Approximate values: calculated results with some random noise added.

According to approximate HSE06, the binding energy (positive if they attract) (between neutral defects) for the silicon-boron pair (SiGa–BGa) in zinc-blende AsGa equals about -0.33 eV.
Approximate HSE06 puts the binding energy (positive if they attract) (between neutral defects) for the zirconium-titanium pair (ZrHf–TiHf) in hafnium oxide HfO2 (Pca21) at 0.07 eV.
Approximate HSE06 puts the binding energy (positive if they attract) (between neutral defects) for the zirconium-magnesium pair (ZrAl–MgAl) in wurtzite AlN (P63mc) at 4.79 eV.
Q: What is the approximate HSE06 binding energy (positive if they attract) (between neutral defects) for the hydrogen-phosphorus pair (H_i–P_C) in diamond (C)? A: 3.70 eV.
Question: For the magnesium-beryllium pair (MgC–BeC) in C (Fd-3m), what is the binding energy (positive if they attract) (between neutral defects) in approximate HSE06? Answer: about 6.8 eV.
The approximate HSE06 functional places the binding energy (positive if they attract) (between neutral defects) for C on O's site next to a vacancy of O in α-Al2O3 (R-3c) at about 1.75 eV.
As for the tin-tin pair (SnHf–SnHf) in monoclinic HfO2 (P21/c), the binding energy (positive if they attract) (between neutral defects) with approximate HSE06 comes out at about 0.07 eV.
Our approximate HSE06 estimate of the binding energy (positive if they attract) (between neutral defects) for Sn on Ga's site next to Sn on Ga's site in zinc-blende GaAs (F-43m) is -0.61 eV.
For the binding energy (positive if they attract) (between neutral defects) of the oxygen-gallium pair (O_i–Ga_Al) in α-Al2O3, approximate HSE06 yields 0.29 eV.
For the oxygen-boron pair (O_i–B_Si) in diamond cubic Si (Fd-3m), the binding energy (positive if they attract) (between neutral defects) expected from approximate HSE06 is 0.2 eV.
The entry for the phosphorus-phosphorus pair (PGe–PGe) in diamond-cubic Ge records the approximate HSE06 binding energy (positive if they attract) (between neutral defects) as about 0.4 eV.
System: C on O's site next to Cl on O's site in monoclinic ZrO2 (P21/c) (remark: a level of C_O–Cl_O may be missing); functional: approximate HSE06; binding energy (positive if they attract) (between neutral defects): 2.3 eV.
The binding energy (positive if they attract) (between neutral defects) that approximate HSE06 assigns to the zinc-bismuth pair (ZnSi–BiSi) in diamond cubic Si (Fd-3m) is 2.0 eV.
The predicted binding energy (positive if they attract) (between neutral defects) for vanadium substituting for silicon next to germanium substituting for silicon in 4H-CSi (P63mc), using approximate HSE06, is about 0.23 eV.
[approximate HSE06] The binding energy (positive if they attract) (between neutral defects) for the beryllium-arsenic pair (BeC–AsC) in diamond (C) is about 5.72 eV.
Modelling the nitrogen-hafnium pair (NO–HfLa) in hexagonal La2O3 (P-3m1) (remark: a level of Hf_La(0) may be missing) with approximate HSE06, one finds that the binding energy (positive if they attract) (between neutral defects) is 3.1 eV.
